Estimates, from a fitted model

Columns: ML-estimated band gap [electron-volts]; ML-estimated bulk modulus B [GPa]; ML-estimated average volume per atom [Å³]; ML-estimated formation enthalpy [eV per atom]
VBiS4 (P-1, No. 2) = 0.80, 36.6, 21.8, -0.60
AlP14Rh (Imma) = 1.04, 78, 18.36, -0.30
Sm0.9Tb0.1ScO3 = 5.50, 176, 12.74, -3.90
Sn3Bi0.33Sc2.67O10.5 = 4.28, 199, 11.87, -2.72
CsSe4SmSn = 1.97, 20.0, 33.0, -1.34
Rb3Ta5O14 = 3.85, 124, 14.99, -2.95
Sr2HfTe2S2 = 1.11, 54, 28.9, -1.87
Cs3Nb2Br9 = 1.13, 12.7, 33.6, -1.60
ScTlAs1.7Sb0.3Se6 = 1.18, 26.4, 26.7, -0.60
GaAs0.03Sb0.97 = 0.66, 56, 28.3, -0.22
LiP0.6Si0.4B6 (Cmce, No. 64) = 2.52, 150, 8.94, -0.33
HoFe0.39Cr0.61O3 = 1.99, 189, 11.14, -3.06
MnPt3O6 = 0.92, 210, 11.43, -0.92
C0.92N0.08 = 2.10, 116, 8.90, 0.06
TiGa2Sn3Se11 = 1.35, 25.5, 27.1, -0.62
SrYb0.75Sc0.25ClO2 (Cmcm) = 3.85, 78, 17.32, -3.41
In2Cu2GeSe6 = 1.28, 42.9, 24.3, -0.47
Ba0.15Sn1.85OF2 = 3.27, 26.1, 18.86, -2.13
Cs2Ti3Dy2O10 = 3.45, 101, 14.26, -3.30
GaPSe4 = 2.36, 25.0, 26.3, -0.41
Lu(AlC)2 = 1.23, 156, 12.58, -0.57
NaSn0.9Bi0.1Se2 = 1.31, 31.0, 26.1, -0.76
La1.9Gd0.1O3 = 5.46, 117, 17.53, -3.75
Nb2GeTe4 (P2_1/c, No. 14) = 0.20, 51, 26.1, -0.55